Machine-learning estimates, not calculations

At the estimated r2SCAN+rVV10 level, I4/mcm V5Si3(110) on Im-3m Ta(111) shows a W_sep of 4.78 J/m^2.
According to estimated r2SCAN+rVV10, Pm-3m PrHg(111) on Pnma BaCl2(001) (remark: this method failed a lab check: work of separation) has a W_sep of 0.72 J/m^2.
At the estimated r2SCAN+rVV10 level, I4/mcm Co2B(110) on Fm-3m Ir(111) shows a W_sep of 5.09 J/m^2.
At the estimated r2SCAN+rVV10 level, P2_1/c Co2Al9(001) on P4/nmm SnO(001) (remark: this method failed a lab check: work of separation) shows a W_sep of 0.92 J/m^2.
According to estimated r2SCAN+rVV10, Pm-3m PdCu3(100) on Fd-3m LaNi2(111) has a W_sep of 2.94 J/m^2.
According to estimated r2SCAN+rVV10, Cmmm Nb5B6(010) on P4/n SrBr2(001) (remark: this method failed a lab check: work of separation) has a W_sep of 0.86 J/m^2.
At the estimated r2SCAN+rVV10 level, Pnma PtSi(100) on P-6m2 MoP(0001) shows a W_sep of 4.27 J/m^2.
According to estimated r2SCAN+rVV10, P6_3/mmc Dy(10-10) on Pm-3n Nb3Sn(110) has a W_sep of 3.13 J/m^2.